Machine-learning estimates, not calculations

Compound & Space group & Case & Theory & Remark & Result \\
\hline
3C-SiC & - & nearest-neighbor pair of a Ge atom occupying a C site and Ga at a C site & ML-predicted HSE06 & - & binding energy evaluated at the conduction band's bottom -0.24 eV \\
zinc-blende ZnS & - & La on Zn's site next to Ni on Zn's site & ML-HSE06 & shallow levels aren't counted & transition level for 0/-1 relative to the VBM 2.68 eV \\
β-Ga2O3 & - & nearest-neighbor pair of an extra, interstitial chlorine atom and zirconium replacing a gallium atom & ML-HSE06 & shallow levels aren't counted & +1/0 level relative to the VBM 2.97 eV \\
HfSiO4 & I41/amd & Se on O's site next to interstitial vanadium (V, which isn't a vacancy) & ML-estimated HSE & shallow levels aren't counted & charge-state transition level (2+/1+) under the CBM 3.71 eV \\
Ge & Fd-3m & interstitially diffusing P with charge +1, diamond-cubic & ML-HSE06 & - & energy barrier for diffusion (excluding formation) 0.56 eV \\
InGaZnO4 & P2/m & complex of substitutional N on the O sublattice and an extra, interstitial Mn atom, an ordered alloy & ML-estimated HSE06 & shallow levels aren't counted & position of the +3/+2 level above the VBM 1.09 eV \\
α-BeO & - & single C interstitial paired with one Li atom in place of a host Be atom at nearest-neighbour distance & ML-HSE06 & - & charge-conserving binding energy for Li_Be(-1) + C_i(0) → Li_Be–C_i(-1) 0.61 eV \\
HfO2 & Pca21 & nearest-neighbor pair of substitutional I on the O sublattice and Ca substituting for Hf & ML-estimated HSE06 & shallow levels aren't counted & transition level above valence band (+3/+1) 1.07 eV \\
wurtzite GaN & P63mc & nearest-neighbor pair of Na substituting for Ga and Hf replacing a Ga atom & ML-predicted HSE06 & - & binding energy (positive if they attract) (Fermi level at the valence band's top) 0.21 eV \\
α-Al2O3 & - & one Ga atom in place of a host Al atom next to the Sr-on-Al substitution & ML-estimated HSE06 & - & binding energy (positive if they attract) (between neutral defects) 0.15 eV \\
wurtzite AlN & - & Ag on Al's site next to Mg on Al's site & surrogate HSE06 & shallow levels aren't counted & transition level below conduction band (0/-1) 4.73 eV \\
C & Fd-3m & Ge_C substitutional defect in the first coordination shell of the Cl_i defect & ML-HSE06 & - & binding energy, neutral complex from neutral partners 0.13 eV \\